# Approximate values from a learned model for materials that may not exist (not first-principles results)

When the (112) surface of Ba3Zn2O5 in Immm is calculated with ML-r2SCAN, the surface energy is 0.7 J m-2.
When HfPt7Pd2 in I4/mmm is calculated with ML-r2SCAN, the ω$_{p}$ is 4.6 eV.
We ran ML-r2SCAN+rVV10 on amorphous Si$_{0.69}$Lu$_{0.31}$O$_{0.738}$N$_{0.738}$ (remark: a learned potential made the glass) and found that its tensile modulus is 141 GPa.
When YScO3/Ba0.5Pb0.5TiO3 on BaZr0.5Ti0.5O3(001) is calculated with an ML model of a dielectric-dependent hybrid+SOC (remark: this method failed a lab check), the VBO (YScO$_{3}$ − Ba$_{0.5}$Pb$_{0.5}$TiO$_{3}$) is -0.7 eV.
We ran ML-r2SCAN on Cu2C5NH4SCl in Pc and found that its average electron effective mass is 3 m₀.
When Sr$_{4}$Sc$_{3}$Al$_{3}$Ir$_{2}$Rh$_{2}$ in P1 is calculated with ML-r2SCAN, the estimated energy band gap is 0.0 eV.
When crystalline Ir3Sc on amorphous Al2O3 with 7 O/nm² between them is calculated with ML-r2SCAN (remark: a learned potential made the glass; this method failed a lab check), the effective work function is 5.1 eV.
When amorphous Zr84Ba13Si3 oxide is calculated with ML-r2SCAN (remark: a learned potential made the glass), the static relative permittivity is 21.
When amorphous Ge$_{30}$As$_{11}$Se$_{59}$ is calculated with ML-r2SCAN+D3 (remark: a learned potential made the glass), the formation energy E$_{f}$ is -0.1 eV per atom.
We ran ML-r2SCAN+rVV10 on amorphous 51.5In$_{2}$O$_{3}$–33.3ZnO–15.2SiO$_{2}$ (mol%) (remark: a learned potential made the glass) and found that its material density is 6.2 g/cc.
We ran ML-r2SCAN with HSE06 band edges on GaN (000$\bar{1}$) covered by Cu$_{2}$As (remark: this method failed a lab check) and found that its Schottky barrier height for electrons is 2.0 eV.
When the Ir (001)/fluorite-structured BaF$_{2}$ (110) interface is calculated with ML-r2SCAN+rVV10 with HSE06 band edges, the Schottky barrier height for electrons is 4.3 eV.
We ran ML-r2SCAN with HSE06 band edges on a H vacancy in HPrO$_{2}$ in P2$_{1}$/c (in the growth regime where the defect forms most readily) (remark: further charges may be stable) and found that its defect formation energy at mid-gap is -0.3 eV.
We ran ML-r2SCAN+rVV10 on YSc2SbTe3 in P21/m and found that its shear modulus μ is 29 GPa.
We ran ML-r2SCAN on MoNb on an a-SiO$_{2}$ substrate (remark: a learned potential made the glass; this method failed a lab check) and found that its effective work function is 3.9 eV.
When Mn35Ge24Ru5O8 in Amm2 is calculated with ML-r2SCAN, the orientation-averaged linear expansion coefficient α(300 K) is 14 ×10⁻⁶ K⁻¹.
When the In$_{0.625}$Ga$_{0.375}$As$_{0.875}$P$_{0.125}$/InAlAs (In content 62.5%) interface, (001) orientation, at the in-plane lattice constant of InAs$_{0.5625}$P$_{0.4375}$ is calculated with ML-HSE06+SOC (remark: this method failed a lab check), the CBO (In$_{0.625}$Al$_{0.375}$As − In$_{0.625}$Ga$_{0.375}$As$_{0.875}$P$_{0.125}$) is 0.4 eV.
We ran ML-r2SCAN+rVV10 with HSE06 band edges on Cu(001) on SrMoO4(112) (scheelite structure) and found that its Schottky barrier height for electrons is 0.9 eV.
When amorphous SiO2/HfO2 with an oxide layer of 50% Al and 50% Mg is calculated with ML-r2SCAN (remark: a learned potential made the glass; this method failed a lab check; the HfO2 is largely crystalline), the shift in threshold voltage is -0.13 V.
We ran ML-G0W0 with spin-orbit coupling on Ge$_{5}$O(AsO$_{4}$)$_{6}$ in R$\bar{3}$ and found that its estimated energy band gap is 6.0 eV.
We ran ML-r2SCAN on ErHP$_{4}$O$_{12}$ in C222 and found that its average electron effective mass is 0.5 m₀.
We ran ML-r2SCAN on Ti$_{3}$NiB in C2/m and found that its shear modulus μ is 71 GPa.
When Si (100) covered by NaO (10$\bar{1}$0), lattice match 4 is calculated with ML-r2SCAN+rVV10 with HSE06 band edges, the VBO (NaO − Si) is -2.2 eV.
When C$_{10}$H$_{6}$I$_{2}$ in Cc is calculated with ML-HSE06, the estimated energy band gap is 3.3 eV.
We ran ML-r2SCAN+rVV10 on amorphous In76Te24 oxide (remark: a learned potential made the glass) and found that its material density is 6.5 g/cc.
We ran ML-HSE06 on Pb on Ca's site in Ca2PbO4 in Pbam (remark: further charges may be stable) and found that its trap level E$_{t}$ − E$_{v}$ (+1/0) is 2.1 eV.
When Ca$_{3}$Ga$_{4}$Ge$_{2}$ in P$\bar{6}$2m is calculated with ML-r2SCAN, the formation energy per atom is -0.5 eV per atom.
We ran ML-r2SCAN+rVV10 with HSE06 band edges on the Ca (001)/rock salt-structured CaO (001) interface and found that its Schottky barrier height for electrons is 1.1 eV.
When substitutional Pr on the Cd site in MgCd$_{2}$S$_{3}$ in Imm2 is calculated with ML-HSE06 (remark: further charges may be stable; 4f levels left out), the trap level E$_{t}$ − E$_{v}$ (+1/0) is 2.8 eV.
When Sr$_{6}$Lu(CN$_{2}$)$_{2}$N$_{3}$ in P2$_{1}$2$_{1}$2 is calculated with ML-r2SCAN and PBEsol+U, the ε$_{∞}$ is 5.5.
We ran ML-r2SCAN on La$_{3}$Zr on an a-Al$_{2}$O$_{3}$ substrate (remark: a learned potential made the glass; this method failed a lab check) and found that its effective work function is 3.4 eV.
We ran ML-r2SCAN+U on Cs$_{3}$Zn$_{2}$CuF$_{9}$ in R$\bar{3}$m and found that its average electron effective mass is 14 m₀.